1. Tl(0001) on top of orthorhombic perovskite-type CaTiO3(100): ML-r²SCAN+rVV10 with HSE06 band edges φBn 0.19 eV
2. AgMg(110) on Al-ended LiAlO2(101) (γ-LiAlO2 structure): ML-r²SCAN+rVV10 with HSE06 band edges φBn 2.52 eV
3. Sc(0001)/1L h-BN: ML-r²SCAN+rVV10 work per unit area to rigidly separate the interface 1.52 J/m2
4. Ag3Cu (space group I4/mmm, No. 139), neutral Ag vacancy (VAg), silver-rich environment: ML-r2SCAN meta-GGA E_form 0.73 eV
5. Zn4OF6 (0 1 1) (space group P2_12_12_1, No. 19): ML-r2SCAN meta-GGA surface energy γ 0.68 J/m2
6. Hf3IrGePdInSnSb (space group P3m1, No. 156): ML-HSE06 hybrid DFT predicted band-gap energy 0.00 eV
7. amorphous Ga44Sn34In22 oxide: ML-r²SCAN+rVV10 (remark: a learned potential made the glass) density 6.18 g/cm3
8. Ag2SnGeS4 (space group Pmn21), Cl on S's site: ML-HSE06 hybrid DFT (remark: further charges may be stable) (1+/0) defect level above the top of the valence band 1.48 eV